wurtz-stannite Cu2MgSiSe4(010)/rhombohedral Bi2Se3(0001) stack
functional: ML-r²SCAN+rVV10
remark: this method failed a lab check
work of interfacial separation: 0.27 J m⁻²

monoclinic ScAl3N4(010) [wurtzite (11-20)]/cubic ZnSe(110) stack
functional: ML-r²SCAN+rVV10
remark: this method failed a lab check
work of interfacial separation: 0.84 J m⁻²